# A fitted model's guesses for materials that may not exist (not calculations)

[ML-r2SCAN meta-GGA] AsCuO₃ (P2₁/c, monoclinic): transverse sound speed = 1.91 km/s
[ML-r2SCAN meta-GGA] Sc₃TiTa₃N₈ (R3̄m, rhombohedral): transverse sound speed = 4.73 km/s
[ML-r2SCAN meta-GGA] Ba3Cs4Ca5 (P-1): transverse sound speed = 1.32 km/s
[ML-r2SCAN meta-GGA] NaAlH4 (Cmc21): transverse sound speed = 3.53 km/s